Surrogate-model predictions

We ran ML-hybrid DFT (HSE06) on the Ag$_\text{Si}$–P$_\text{Si}$ center in Si and found that its binding energy of the complex for Ag$_\text{Si}^{-}$ + P$_\text{Si}^{+}$ ⇌ (Ag$_\text{Si}$-P$_\text{Si}$)$^{0}$ (energy cost of separating the pair) is 1.16 eV.
We ran ML-predicted hybrid DFT (HSE06) on the V$_\text{Ga}$–C$_\text{i}$ center in GaP and found that its binding energy of the complex for E$_F$ at the VBM (energy cost of separating the pair) is 3.34 eV.
We ran ML-predicted DFT (r2SCAN) on Sn migration by the vacancy mechanism in ZnS [F-43m] (zinc-blende, on Zn's site, paired with a vacancy of Zn, charge -2) and found that its migration barrier is 1.55 eV.
We ran ML-hybrid DFT (HSE06) on the P$_\text{O}$–Ti$_\text{Hf}$ center in o-HfO$_2$ [Pca2$_1$] (remark: shallow levels aren't counted) and found that its (+/-) transition level above the valence band is 2.73 eV.
When the Be$_\text{Al}$–Si$_\text{Al}$ center in alpha-Al$_2$O$_3$ is calculated with ML-predicted hybrid DFT (HSE06) (remark: shallow levels aren't counted), the (2+/+) double donor level above the valence band is 0.5 eV.
We ran surrogate hybrid DFT (HSE06) on the Cl$_\text{N}$–Mn$_\text{i}$ center in AlN and found that its binding energy of the complex for Cl$_\text{N}^{2+}$ + Mn$_\text{i}^{2+}$ ⇌ (Cl$_\text{N}$-Mn$_\text{i}$)$^{4+}$ (energy cost of separating the pair) is -1.97 eV.
We ran surrogate hybrid DFT (HSE06) on the B$_\text{C}$–Se$_\text{Si}$ center in 4H-SiC and found that its binding energy of the complex for B$_\text{C}^{-}$ + Se$_\text{Si}^{0}$ ⇌ (B$_\text{C}$-Se$_\text{Si}$)$^{-}$ (energy cost of separating the pair) is 0.92 eV.
When Zr migration by the interstitial mechanism in GaN [P63mc] (wurtzite, charge +4) is calculated with ML-DFT (r2SCAN), the migration barrier is 1.68 eV.
When Te on N's site next to Y on Si's site in Si2N2O [Cmc21] is calculated with ML-hybrid DFT (HSE06), the binding energy of the complex for Te$_\text{N}^{-}$ + Y$_\text{Si}^{-}$ ⇌ (Te$_\text{N}$-Y$_\text{Si}$)$^{2-}$ (energy cost of separating the pair) is 0.07 eV.
We ran surrogate hybrid DFT (HSE06) on the Li$_\text{Zr}$–S$_\text{O}$ center in monoclinic ZrO$_2$ [P2$_1$/c] (remark: shallow levels aren't counted) and found that its (5+/3+) transition level above the valence band is 1.21 eV.
When V$_\text{O}$-mediated Te$_\text{O}$ diffusion in Ga$_2$O$_3$ [C2/m] (β-phase, q = +2) is calculated with ML-estimated DFT (r2SCAN), the migration barrier is 2.73 eV.
When the Mg$_\text{In}$–Ti$_\text{In}$ center in InGaZnO$_4$ [P2/m] (ordered mixed crystal) is calculated with ML-hybrid DFT (HSE06), the binding energy of the complex for Mg$_\text{In}^{-}$ + Ti$_\text{In}^{+}$ ⇌ (Mg$_\text{In}$-Ti$_\text{In}$)$^{0}$ (energy cost of separating the pair) is 0.41 eV.